Machine-learning estimates, not calculations

Formula  Symmetry  Case  Functional  Remark  Result
β-Si3N4  -  Ga on Si's site next to interstitial O  ML-HSE06  shallow levels aren't counted  ε(0/-1) above the valence band maximum 0.96 eV
zinc-blende ZnS  -  C_S-Si_S complex  surrogate HSE06  shallow levels aren't counted  transition level for +1/0 relative to the VBM 0.56 eV
α-Al$_{2}$O$_{3}$  -  vanadium interstitial adjacent to Al-site Ta  ML-predicted HSE06  -  E$_{bind}$ (positive = bound) for neutral defects 1.89 eV
β-Ga2O3  -  1NN complex of P at a site normally held by O with Fe at an interstitial site  surrogate HSE06  -  neutral-state association energy 1.91 eV
2H-WS2  P63/mmc  Li on W's site next to O on S's site  ML-HSE06  -  binding energy of the pair in charge state 0 0.79 eV
3C-SiC  -  substitutional Co on the Si sublattice next to Mg at a Si site  ML-estimated HSE06  -  binding energy for all-neutral constituents 1.02 eV
rutile SnO2  -  +3 state of interstitial Br  surrogate r2SCAN  -  migration barrier 1.03 eV
B1 MgO  -  nearest-neighbour pair of one C atom in place of a host O atom and Mg at a site normally held by O  estimated HSE06  -  complex binding energy for total charge +6 -0.54 eV